Machine-learning estimates:

Calculations on Mn3Al5N8 (space group P3m1) with ML-r2SCAN yield a mean atomic volume of 10.3 Å³ per atom. With ML-r2SCAN, we obtain for Mn₂Pt₃Ag (space group P4/mmm) a ρ·λ of 15.3 ×10⁻¹⁶ Ω m². With ML-r2SCAN+U shifted to the HSE06 gap, we obtain for KFe2Cr2S10H3 (space group C2/m) an α_dir(589 nm) of 6.8 per μm. With ML-r2SCAN+rVV10 with HSE06 band edges, we obtain for a vacant Te site in Mg₂CdTe₃ (space group Cc) (defect formation energy minimized over growth conditions) (remark: further charges may be stable) an E_f(q = +2, E_F = E_VBM) of -0.16 eV. Calculations on WCoP₂ (space group P6₃/mmc) with ML-r2SCAN yield a stiffness matrix element C13 of 158 GPa. Calculations on Ba₃Ru₂O₉ (space group C2/c) with ML-r2SCAN+U yield a magnon energy bandwidth of 26 meV. Calculations on RbPd2O3 (space group R-3m) with ML-r2SCAN yield a Froehlich coupling parameter of the electron polaron of 3.21. With ML-GW (G₀W₀@r2SCAN), we obtain for BiInSiS₄ (space group I4̄) a predicted smallest direct gap of 2.49 eV. With ML-r2SCAN, we obtain for Y₂Pt₂InSb (space group I4̄2d) a phonon contribution to the Helmholtz free energy (T = 100 K) of 17.2 meV per atom. With ML-HSE06, we obtain for Pm3NbO7 (space group C2221) an α_el of 19.2 Å³ per formula unit. With ML-r2SCAN+rVV10, we obtain for AgIn₄S₂ (space group C2/m) an ε_2 at 2 eV excluding the intraband (Drude) term of 14.4. Calculations on CaSc2F8 (space group C2/m) (at 300 K) with ML-r2SCAN yield a phonon thermal conductivity parallel to c of 3.41 W m-1 K-1.